Output of a DFT surrogate (not calculations).

| Crystal | Space group | Functional | n at 589 nm |
|---|---|---|---|
| C12H32Cl2MgN4O6 | P-1 | ML-r2SCAN+rVV10 shifted to the HSE06 gap | 1.6 |
| KNaSeO4 | Cmcm | ML-r2SCAN shifted to the HSE06 gap | 1.6 |
| Na6PuO6 | R-3 | ML-r2SCAN shifted to the HSE06 gap | 1.8 |
| K2Ag2UTe4 | C2/m | ML-r2SCAN+rVV10 shifted to the HSE06 gap | 3.0 |
| NaInF4 | I41/a | ML-r2SCAN shifted to the HSE06 gap + SOC | 1.5 |
| Pt3Ti2Ta2O12 | R3m | ML-r2SCAN shifted to the HSE06 gap | 2.8 |
| NiSO4 | F-43m | ML-r2SCAN shifted to the HSE06 gap | 1.5 |
| YMg3Ta3CrGa3N12 | R-3m | ML-r2SCAN shifted to the HSE06 gap | 3.0 |
| Al6Cd5PoAs3Se16 | P-4n2 | an ML model of an independent-particle absorption spectrum (r2SCAN, shifted to HSE06's gap) | 3.0 |
| NaSnP | R-3m | ML-r2SCAN+rVV10 shifted to the HSE06 gap | 4.0 |
| K18Mg3Ni2SnBr30 | Pnma | ML-r2SCAN+rVV10 shifted to the HSE06 gap | 1.8 |
| La2TaMoO6 | P2_1/c | ML-r2SCAN+U shifted to the HSE06 gap | 2.6 |
| Cu2MgV2O8 | C2/m | ML-r2SCAN+U shifted to the HSE06 gap | 2.1 |
| Cd2Al(HO)6 | P-31m | ML-r2SCAN shifted to the HSE06 gap | 1.7 |
| KCl | Pm-3m | ML-r2SCAN+rVV10 shifted to the HSE06 gap | 1.6 |
| K2GeCl4 | Fdd2 | ML-r2SCAN+rVV10 shifted to the HSE06 gap | 1.8 |
| C4HF3P2O | P2_1/c | ML-r2SCAN+rVV10 shifted to the HSE06 gap | 1.9 |
| GaPtTaO6 | P4_2nm | an ML model of an independent-particle absorption spectrum (r2SCAN, shifted to HSE06's gap) | 2.4 |
| Li2LaYAl2ZnS8 | Cc | ML-r2SCAN shifted to the HSE06 gap | 2.3 |
| RbIn2Cu3S5 | Cmcm | ML-r2SCAN shifted to the HSE06 gap | 2.8 |
| Ca2MgB6O12 | R-3 | ML-r2SCAN shifted to the HSE06 gap | 1.6 |
| Na4Ca3MgPa4O16 | C2 | ML-r2SCAN shifted to the HSE06 gap | 1.9 |
| NdMn6Ge8O27 | P2_1 | ML-r2SCAN+U shifted to the HSE06 gap | 2.1 |
| Ba2CuAmO6 | I4/mmm | ML-r2SCAN shifted to the HSE06 gap | 3.2 |